Cu5 Ga6 Hf1 [I4/m, #87] was studied in ML-r2SCAN, where its ħω_p equals 4.94 eV. MgScZnAl [Pmmm] was studied in ML-r2SCAN, where its ħω_p equals 5.09 eV. Within ML-r2SCAN, Mg1 N1 Ti3 [Pm-3m, #221] is found to have a Drude plasma frequency calculated with r2SCAN of 2.95 eV. Sc5Al2 [Ibam] was studied in ML-r2SCAN, where its ħω_p equals 1.92 eV.